Estimated by a model fitted to DFT

bulk 2H-tungsten(IV) selenide, interstitial vanadium diffusion, q=+2; estimated hybrid DFT (HSE06); migration barrier 1.52 eV
LiTaO3 (space group R3c), interstitial Au in charge state +3, rhombohedral; ML-predicted r2SCAN; migration barrier 1.77 eV
HfO2, Bi(i) [+1], polar orthorhombic; surrogate HSE06; diffusion barrier 1.49 eV
Ni, substitutional H on the Ni sublattice diffusing with a Ni vacancy, fcc; ML-r2SCAN; rate-limiting migration barrier 0.86 eV
tetragonal ZrO2, mobile interstitial Mo [+3]; ML-predicted r2SCAN; migration enthalpy 2.39 eV
silicon, Ga_i in charge state 0; ML-predicted r2SCAN; long-range migration barrier 1.16 eV
CaF2 (space group Fm-3m), 0 state of Hf(Ca) diffusing via V(Ca), fluorite-type; estimated r2SCAN; migration energy 2.79 eV
MgO (space group Fm-3m), As_O with a neighbouring V_O, q = +1, rock-salt; surrogate HSE06; migration enthalpy 3.13 eV
Ge (space group Fd-3m), Co hopping via vacancies, diamond-cubic, on Ge's site, paired with a vacancy of Ge, charge +1; ML-HSE06; long-range migration barrier 1.1 eV
fcc Al, Hf on the Al site paired with a Al vacancy; ML-predicted r2SCAN; migration barrier 1.68 eV
hcp Ru, Lu(Ru) diffusing via V(Ru); surrogate r2SCAN; diffusion barrier 2.7 eV
SiC (space group F-43m), Mo migration by the vacancy mechanism, 3C, on C's site, paired with a vacancy of C, charge -2; ML-r2SCAN; diffusion barrier 4.65 eV
YF3 (space group Pnma), interstitial Pt atoms with charge +2, orthorhombic; ML-predicted r2SCAN; migration barrier 1.93 eV
ZnO (space group P63mc), +2 state of Re on interstitial sites, wurtzite; ML-predicted HSE06; kinetic barrier to long-range diffusion 1.13 eV
InGaZnO4 (space group P2/m), interstitial Fe, q = +1, ordered crystalline; ML-predicted r2SCAN; migration barrier 0.39 eV
YOF (space group R-3m), vacancy-assisted As on Y sites (with V_Y), q = -1, rhombohedral; surrogate r2SCAN; rate-limiting migration barrier 3.18 eV
SiO2 (space group P3221), As on O moving with a neighbouring V_O with charge +1, α-quartz; estimated HSE06; migration barrier 4.02 eV
SiGe, Cr_int with charge 0, ordered zinc-blende; surrogate r2SCAN; energy barrier for diffusion (excluding formation) 0.77 eV
Al2O3, vacancy-mediated Se_O (V_O partner), q = +2, corundum; ML-estimated r2SCAN; diffusion barrier 2.67 eV
GeO2 (space group P42/mnm), Cr migration by the interstitial mechanism, rutile, charge +3; surrogate HSE06; energy barrier for diffusion (excluding formation) 1.32 eV
GaSb (space group F-43m), interstitial Ti diffusion, zinc-blende, charge +2; surrogate r2SCAN; hopping barrier for long-range diffusion 1.22 eV
Sc2O3 (space group Ia-3), diffusing Te interstitials [0], bixbyite; ML-HSE06; kinetic barrier to long-range diffusion 1.39 eV
AlAs, diffusing Br interstitials with charge -1, zinc-blende; ML-predicted r2SCAN; activation energy for migration 1.11 eV
zinc-blende ZnSe, Zn-site Ge with an adjacent Zn vacancy with charge 0; ML-predicted r2SCAN; kinetic barrier to long-range diffusion 1.76 eV
Ga2O3 (space group C2/m), Cd on the Ga site paired with a Ga vacancy with charge -4, β-phase; ML-estimated HSE06; diffusion barrier 2.04 eV
zinc-blende GaP, B atom at an interstitial site, q = +3; ML-r2SCAN; diffusion barrier 1.18 eV
Cu2O, mobile interstitial Sn in charge state +2, cuprite; ML-predicted HSE06; hopping barrier for long-range diffusion 0.63 eV
anatase TiO2, F_int, q = +1; ML-estimated r2SCAN; long-range migration barrier 1.63 eV
Ti (space group P63/mmc), F(Ti) diffusing via V(Ti), hcp; ML-estimated r2SCAN; hopping barrier for long-range diffusion 1.26 eV
GaAs, Cr on interstitial sites [+2], zinc-blende; estimated r2SCAN; migration barrier 0.7 eV
bixbyite In2O3, -1 state of Fe_In with a neighbouring V_In; surrogate HSE06; migration barrier 2.53 eV
BeO (space group P63mc), Pd(i), q = 0, wurtzite; ML-HSE06; migration barrier 0.67 eV